Estimates for ideal, clean interfaces

crystal, method, remark, result
body-centered cubic V(111)/orthorhombic CaAg(111) interface, ML-predicted r²SCAN+rVV10, -, work per unit area to separate the interface into two free surfaces 2.2 J/m^2
β-DyH₂(111)/tetragonal CoSn₂(101) interface, ML-predicted r²SCAN+rVV10, -, work per unit area to separate the interface into two free surfaces 1.54 J/m^2
tetragonal WO₃(001)/scheelite-type SrZnF₄(001) interface, ML-predicted r²SCAN+rVV10, -, work per unit area to separate the interface into two free surfaces 0.64 J/m^2
tetragonal Ir₃Si(101)/orthorhombic Pd₃S(001) interface, ML-predicted r²SCAN+rVV10, -, work per unit area to separate the interface into two free surfaces 2.89 J/m^2
cubic HoTl(111)/body-centered cubic Nb(110) interface, ML-predicted r²SCAN+rVV10, -, work per unit area to separate the interface into two free surfaces 2.75 J/m^2
P21212 Pd7Se4(010) on I4/mmm Ba2ZrS4(110), ML-predicted r²SCAN+rVV10, this method failed a lab check: work of separation, work per unit area to separate the interface into two free surfaces 1.17 J/m^2
P-3m1 SnSe2(0001) on P63mc ZnS(0001)A [4H polytype], ML-predicted r²SCAN+rVV10, -, work per unit area to separate the interface into two free surfaces 0.19 J/m^2
tetragonal La₂O₂Te(101)/hexagonal CaIn₂P₂(0001) interface, ML-predicted r²SCAN+rVV10, -, work per unit area to separate the interface into two free surfaces 0.79 J/m^2
cubic La(100)/orthorhombic Hf₃AlN(021) interface, ML-predicted r²SCAN+rVV10, -, work per unit area to separate the interface into two free surfaces 2.62 J/m^2
orthorhombic Ag₂GeO₃(001)/hexagonal PrBr₃(112̄0) interface, ML-predicted r²SCAN+rVV10, -, work per unit area to separate the interface into two free surfaces 0.7 J/m^2
P43212 Cu2S(102) on Fm-3m ThO2(111), ML-predicted r²SCAN+rVV10, -, work per unit area to separate the interface into two free surfaces 0.88 J/m^2
orthorhombic Hf₃AlN(001)/CsCl-type ErMg(100) interface, ML-predicted r²SCAN+rVV10, -, work per unit area to separate the interface into two free surfaces 2.55 J/m^2
P-42m AgIn5Se8(001) on Pm-3m RbGeI3(100), ML-predicted r²SCAN+rVV10, -, work per unit area to separate the interface into two free surfaces 0.25 J/m^2
orthorhombic antiperovskite Ba₃GeO(010)/triclinic HfZrO₄(001) [baddeleyite (001)] interface, ML-predicted r²SCAN+rVV10, -, work per unit area to separate the interface into two free surfaces 1.6 J/m^2
Cmcm CrB(010) on Fm-3m Rb2Se(110), ML-predicted r²SCAN+rVV10, this method failed a lab check: work of separation, work per unit area to separate the interface into two free surfaces 0.85 J/m^2
cubic TiN(100)/cubic ErNiSb(110) interface, ML-predicted r²SCAN+rVV10, this method failed a lab check: work of separation, work per unit area to separate the interface into two free surfaces 1.54 J/m^2
P213 PtAl(100) on R-3m SrNiF6(10-10), ML-predicted r²SCAN+rVV10, this method failed a lab check: work of separation, work per unit area to separate the interface into two free surfaces 2.06 J/m^2
CsCl-type TiRe(100)/body-centered cubic Li(100) interface, ML-predicted r²SCAN+rVV10, -, work per unit area to separate the interface into two free surfaces 2.67 J/m^2
Y₂Si₂O₇(111)–Pb(001) interface, ML-predicted r²SCAN+rVV10, this method failed a lab check: a work of adhesion's change between two substrates, reversible work per unit area to separate the interface into two free surfaces 0.42 J/m^2
cubic Laves phase MgCu₂(110)/antifluorite K₂Te(111) interface, ML-predicted r²SCAN+rVV10, this method failed a lab check: work of separation, work per unit area to separate the interface into two free surfaces 0.67 J/m^2
cubic PrH₂(111)/orthorhombic BaAu₂P₄(001) interface, ML-predicted r²SCAN+rVV10, this method failed a lab check: work of separation, work per unit area to separate the interface into two free surfaces 1.63 J/m^2
Cu3Au-type NbIr₃(111)/β-Co(111) interface, ML-predicted r²SCAN+rVV10, -, work per unit area to separate the interface into two free surfaces 4.64 J/m^2
tetragonal Pt₃Ge(101)/cubic ZnSe(110) interface, ML-predicted r²SCAN+rVV10, this method failed a lab check: work of separation, work per unit area to separate the interface into two free surfaces 1.16 J/m^2
orthorhombic RuB₂(110)/body-centered cubic Na(110) interface, ML-predicted r²SCAN+rVV10, -, work per unit area to separate the interface into two free surfaces 1.91 J/m^2
monoclinic Ni₃Sn₄(001)/cubic BaNbO₃(100) interface, ML-predicted r²SCAN+rVV10, -, work per unit area to separate the interface into two free surfaces 1.63 J/m^2
Fm-3m Al(110) on R-3c AlF3(01-12), ML-predicted r²SCAN+rVV10, this method failed a lab check: work of separation, work per unit area to separate the interface into two free surfaces 0.42 J/m^2
A15 Cr₃Si(110)/A15 W(110) interface, ML-predicted r²SCAN+rVV10, -, work per unit area to separate the interface into two free surfaces 6.07 J/m^2
hexagonal WB₂(0001)/cubic Ba₃SnO(100) interface, ML-predicted r²SCAN+rVV10, -, work per unit area to separate the interface into two free surfaces 2.15 J/m^2
P-6m2 WC(10-10) on Fd-3m CoCr2O4(100), ML-predicted r²SCAN+rVV10, this method failed a lab check: work of separation, work per unit area to separate the interface into two free surfaces 1.98 J/m^2
hexagonal Ti(0001)/L12 NbRh₃(110) interface, ML-predicted r²SCAN+rVV10, -, work per unit area to separate the interface into two free surfaces 5.57 J/m^2
monoclinic Pt₆Si₅(001)/orthorhombic FeAl₃Si₂(001) interface, ML-predicted r²SCAN+rVV10, -, work per unit area to separate the interface into two free surfaces 3.52 J/m^2
cubic YPt₃(110)/cubic LaSn₃(110) interface, ML-predicted r²SCAN+rVV10, -, work per unit area to separate the interface into two free surfaces 3.29 J/m^2